Machine-learning estimates, not calculations

| crystal | case | functional | remark | (4-/3-) transition level above the valence band [eV] |
|---|---|---|---|---|
| alpha-alumina | arsenic–niobium complex (AsAl–NbAl) | estimated DFT-HSE06 | shallow levels aren't counted | 7.94 |